Predictions of a model fitted to DFT for possibly hypothetical materials (not simulated directly).

At the ML-r2SCAN meta-GGA level, a V_{Mn}⁰ center in MnPdAl (P6_3/mmc) (Mn-rich regime) shows a formation energy E_f of 0.99 eV.
At the ML-r2SCAN meta-GGA level, a V_{O}⁰ center in Lu10CuMo7O29 (P4/mmm) (O-rich regime) shows a formation energy E_f of 4.35 eV.
At the ML-r2SCAN meta-GGA level, a V_{In}⁰ center in Lu3InC (Pm-3m) (In-rich regime) shows a formation energy E_f of 4.23 eV.
At the ML-r2SCAN meta-GGA level, a V_{S}⁰ center in Na3SbS3 (sodium thioantimonite) (P2_13) (S-rich regime) shows a formation energy E_f of 2.35 eV.